All values below are estimates from a machine-learned model of what the named method would give, not calculations or measurements. Some random noise has been added.

As for Cr on the Te sublattice in the first coordination shell of Sc occupying one Te site in MoTe2 monolayer, the neutral-pair binding energy (positive when the pair is more stable than its separate neutral parts) with ML-estimated HSE comes out at about 0.9 eV.
ML-estimated HSE puts the pair binding energy (neutral defects, energy released on pairing) for F on Te's site next to Ta on Cd's site in zinc-blende CdTe (F-43m) at about 0.77 eV.
The predicted pair stabilization energy (energy saved by combining two neutral defects into a neutral complex) for the first-neighbour pair formed by the H adatom and one Zn atom in place of a host W atom in WS2 monolayer, using ML-estimated HSE, is 2.75 eV.
For a system consisting of Sb(O)–Br(O) in rock-salt magnesium oxide, the ML-estimated HSE binding energy Eb for neutral defects (isolated defects minus complex) is 4.02 eV.
Property: binding energy E_b (neutral defects, positive = bound); system: a titanium-for-indium substitution adjacent to a bromine-for-arsenic substitution in CuAu-I ordered GaInAs₂ (ordered alloy structure); ML-estimated HSE value: 0.3 eV.
Method: ML-estimated HSE; property: binding energy E_b for neutral pair from neutral constituents (positive means attraction); structure: the bismuth–palladium complex (Bi_{O}–Pd_{i}) in HfO2 (hafnia) (No. 29); value: about 4.52 eV.
Within ML-estimated HSE, the binding energy Eb for neutral pair from neutral constituents (> 0 is attractive) for the tungsten–fluorine complex (W_{Zr}–F_{O}) in monoclinic zirconium dioxide comes to about 3.18 eV.
In the case of the V_Zn–Si_O complex in indium gallium zinc oxide InGaZnO₄ (P2/m, long-range-ordered alloy), the binding energy (positive if they attract) (between neutral defects) from ML-estimated HSE is 6.45 eV.
In the case of a vacancy of B next to La on B's site in BN (F-43m), the pair binding energy (neutral defects, positive = bound) from ML-estimated HSE is 2.6 eV.
With ML-estimated HSE, the association energy for neutral defects (isolated defects minus complex) for a nearest-neighbor In_Al–Fe_i pair in θ-Al2O3 is 1.6 eV.
Within the ML-estimated HSE approximation, the complex binding energy for neutral pair from neutral constituents (isolated defects minus complex) for the La-Zr pair (La_Sn–Zr_i) in α-SnO (P4/nmm) takes the value 0.3 eV.
Within the ML-estimated HSE approximation, the pairing energy (isolated defects minus complex) for neutral pair from neutral constituents for the complex formed by carbon at the oxygen position and vanadium at the germanium position in rutile GeO$_{2}$ (P4$_{2}$/mnm, no. 136) takes the value 2.4 eV.
ML-estimated HSE pairing energy (neutral pair from neutral constituents, energy released on pairing) for Bi on O's site next to interstitial Ag in MgO (Fm-3m): 5.1 eV.
For the complex formed by a N interstitial defect and Bi at the C position in zinc-blende CSi, the pairing energy for neutral defects (energy released on pairing) at the ML-estimated HSE level of theory is 1.6 eV.
With exchange and correlation described by ML-estimated HSE, the E$_{bind}$ (energy cost of separating the pair) for neutral defects for the ($\mathrm{Na_{Zn}}$ + $\mathrm{Ag_{In}}$) complex in IGZO (P2/m, ordered alloy phase) is 0.3 eV.
When zinc-site arsenic next to a zinc interstitial in zinc-blende ZnS (F-43m, cubic) is treated with ML-estimated HSE, the binding energy (positive if they attract) (between neutral defects) is about 2.0 eV.
